Approximate values from a learned model (not simulated directly).

- non-crystalline Si20.1Sc15.8O64: ML-DFT-r2SCAN (remark: a learned potential made the glass) formation energy -3.22 eV/atom
- amorphous Si62La27Mg11 oxide: ML-DFT-r2SCAN (remark: a learned potential made the glass) formation energy -3.16 eV/atom
- amorphous S90Ti10 oxide: ML-DFT-r2SCAN (remark: a learned potential made the glass) formation energy -1.99 eV/atom
- amorphous Si58Ta35Sc7 oxide: ML-DFT-r2SCAN (remark: a learned potential made the glass) formation energy -2.97 eV/atom
- amorphous Si56Y27Sc17 oxide: ML-DFT-r2SCAN (remark: a learned potential made the glass) formation energy -3.28 eV/atom
- non-crystalline gallium-arsenic-selenium-sulfur (12 at.% Ga, 13 at.% As, 47 at.% Se and 28 at.% S): ML-r2SCAN+D3 (remark: a learned potential made the glass) formation energy -0.14 eV/atom
- non-crystalline Si21.62Ta10.16Ti0.98O60.51N6.72: ML-DFT-r2SCAN (remark: a learned potential made the glass) formation energy -2.70 eV/atom
- non-crystalline Y21.8Sr12Si10.7O34.4N21.1: ML-DFT-r2SCAN (remark: a learned potential made the glass) formation energy -2.58 eV/atom
- non-crystalline germanium-arsenic-antimony-selenium (6 at.% Ge, 20 at.% As, 2 at.% Sb and 72 at.% Se): ML-r2SCAN+D3 (remark: a learned potential made the glass) formation energy -0.03 eV/atom
- non-crystalline Si31.4Sc2.4O66.3: ML-DFT-r2SCAN (remark: a learned potential made the glass) formation energy -2.96 eV/atom
- non-crystalline Si26.4Mg8.7Ti1.1O63.8: ML-DFT-r2SCAN (remark: a learned potential made the glass) formation energy -2.91 eV/atom
- non-crystalline germanium-silicon-selenium-sulfur (19 at.% Ge, 5 at.% Si, 66 at.% Se and 10 at.% S): ML-r2SCAN+D3 (remark: a learned potential made the glass) formation energy -0.16 eV/atom
- non-crystalline Si22.6Al17.1O39.2N21.1: ML-DFT-r2SCAN (remark: a learned potential made the glass) formation energy -2.27 eV/atom
- non-crystalline gallium-germanium-tellurium (26 at.% Ga, 33 at.% Ge and 41 at.% Te): ML-r2SCAN+D3 (remark: a learned potential made the glass) formation energy -0.12 eV/atom
- amorphous Sb48Te52: ML-r2SCAN+D3 (remark: a learned potential made the glass) formation energy 0.02 eV/atom
- non-crystalline germanium-antimony-tellurium (26 at.% Ge, 21 at.% Sb and 53 at.% Te): ML-r2SCAN+D3 (remark: a learned potential made the glass) formation energy 0.03 eV/atom